Surrogate-model predictions

TaN(11-20) (P-62m)/cubic ScSb(100)
functional: ML-r²SCAN+rVV10
work of separation: 1.3 J/m²

tetragonal TiAl3(101)/orthorhombic Sr2Si(100)
functional: ML-r²SCAN+rVV10
remark: this method failed a lab check: work of separation
work of separation: 1.5 J/m²

monoclinic TaAs2(10-1)/tetragonal Nb21S8(100)
functional: ML-r²SCAN+rVV10
work of separation: 2.5 J/m²

tetragonal Ta2Ni(110)/cubic CdS(111)A
functional: ML-r²SCAN+rVV10
remark: this method failed a lab check: work of separation
work of separation: 2.9 J/m²